film of Ag(111) on Ti-terminated Ti$_5$Si$_3$(10$\bar{1}$1) by ML-r²SCAN+rVV10 (remark: this method failed a lab check) → metal–substrate work of adhesion W$_a$ (not exceeding 2σ_metal) 2.39 J m⁻²
film of Ni(111) on TaN-terminated Ta$_2$N(11$\bar{2}$1) by ML-r²SCAN+rVV10 (remark: this method failed a lab check) → metal–substrate work of adhesion W$_a$ (not exceeding 2σ_metal) 4.41 J m⁻²
Ir(111) on MoB(112) (α-MoB structure) by ML-r²SCAN+rVV10 (remark: this method failed a lab check) → metal–substrate work of adhesion W$_a$ (not exceeding 2σ_metal) 4.77 J m⁻²
film of Os(0001) on BaWO$_4$(001) by ML-r²SCAN+rVV10 (remark: this method failed a lab check) → metal–substrate work of adhesion W$_a$ (not exceeding 2σ_metal) 0.85 J m⁻²
Cd(0001) on La2SiO5(100) (X1 oxyorthosilicate structure) by ML-r²SCAN+rVV10 (remark: this method failed a lab check) → metal–substrate work of adhesion W$_a$ (not exceeding 2σ_metal) 0.69 J m⁻²
AgMg(110) on AlN(11−20) (wurtzite structure) by ML-r²SCAN+rVV10 (remark: this method failed a lab check) → metal–substrate work of adhesion W$_a$ (not exceeding 2σ_metal) 1.49 J m⁻²
Sc(0001) on Ta2O5(110) (B-type pentoxide structure) by ML-r²SCAN+rVV10 (remark: this method failed a lab check) → metal–substrate work of adhesion W$_a$ (not exceeding 2σ_metal) 2.71 J m⁻²
film of Pb(111) on N-terminated Ti$_3$AlN(001) by ML-r²SCAN+rVV10 (remark: this method failed a lab check) → metal–substrate work of adhesion W$_a$ (not exceeding 2σ_metal) 0.92 J m⁻²
film of Ni(111) on Mo-terminated MoB$_2$(0001) by ML-r²SCAN+rVV10 (remark: this method failed a lab check) → metal–substrate work of adhesion W$_a$ (not exceeding 2σ_metal) 4.89 J m⁻²
film of Ag(001) on TaB(101) by ML-r²SCAN+rVV10 (remark: this method failed a lab check) → metal–substrate work of adhesion W$_a$ (not exceeding 2σ_metal) 2.51 J m⁻²
film of Fe(110) on NbC(110) by ML-r²SCAN+rVV10 (remark: this method failed a lab check) → metal–substrate work of adhesion W$_a$ (not exceeding 2σ_metal) 4.52 J m⁻²
film of Cu(111) on MgF$_2$(100) by ML-r²SCAN+rVV10 (remark: this method failed a lab check) → metal–substrate work of adhesion W$_a$ (not exceeding 2σ_metal) 0.355 J m⁻²
Al3Sc(111) on TiO2(100) (rutile structure) by ML-r²SCAN+rVV10 (remark: this method failed a lab check) → metal–substrate work of adhesion W$_a$ (not exceeding 2σ_metal) 1.30 J m⁻²
film of Mg(0001) on MoSi$_2$(101) by ML-r²SCAN+rVV10 (remark: this method failed a lab check) → metal–substrate work of adhesion W$_a$ (not exceeding 2σ_metal) 1.31 J m⁻²
film of CuZn(110) on Ti-terminated Ti$_3$AlC$_2$(0001) by ML-r²SCAN+rVV10 (remark: this method failed a lab check) → metal–substrate work of adhesion W$_a$ (not exceeding 2σ_metal) 3.21 J m⁻²
CoAl(110) on N-ended TaN(10−12) (tungsten carbide structure) by ML-r²SCAN+rVV10 (remark: this method failed a lab check) → metal–substrate work of adhesion W$_a$ (not exceeding 2σ_metal) 2.56 J m⁻²